## amorphous Ge42Sn39Te19
ML-r2SCAN with HSE06's shift results
remark: a learned potential made the glass; this method failed a lab check
predicted E_Tauc: 0.27 eV

## amorphous B27.5Y8.6Zn4.9O59
ML-r2SCAN with HSE06's shift results
remark: a learned potential made the glass; this method failed a lab check
predicted E_Tauc: 6.23 eV